Rough figures, taken from calculations and perturbed at random

{"compound": "monoclinic zirconia", "system": "Ge-F pair (Ge(Zr)–F(O))", "method": "approximate HSE06", "binding energy (positive if they attract) (Fermi level at the host's own trapped hole's level) [eV]": -0.14}
{"compound": "alpha-alumina", "space_group": "R-3c", "system": "C-C pair (C(Al)–C(Al))", "method": "approximate HSE06", "binding energy (positive if they attract) (C_Al(+1) + C_Al(+2) → C_Al–C_Al(+3)) [eV]": 0.9}
{"compound": "sinoite (disilicon dinitride oxide)", "system": "B-B pair (B(Si)–B(Si))", "method": "approximate HSE06", "remark": "the host may rearrange around B_Si–B_Si(0)", "binding energy (positive if they attract) (between neutral defects) [eV]": 1.35}
{"compound": "alpha-quartz silica", "system": "Zr-C pair (Zr(Si)–C(O))", "method": "approximate HSE06", "remark": "C_O–Zr_Si(+4) has rearranged away from the named sites; C_O–Zr_Si(+4) may not be converged; the host may rearrange around C_O–Zr_Si(+4); a lower state of C_O–Zr_Si(+4) may be missing", "binding energy (positive if they attract) (C_O(+2) + Zr_Si(0) + 2 h⁺ → C_O–Zr_Si(+4)) [eV]": 2.83}